Estimated by a model fitted to DFT

- SiO2 (P3221), C on interstitial sites with charge -2, α-quartz: estimated r2SCAN migration enthalpy 2.08 eV
- monoclinic HfO2, nearest-neighbor pair of Sr substituting for Hf and P substituting for Hf: ML-estimated HSE06 energy gain upon P_Hf(-3) + Sr_Hf(-2) → P_Hf–Sr_Hf(-5) -0.68 eV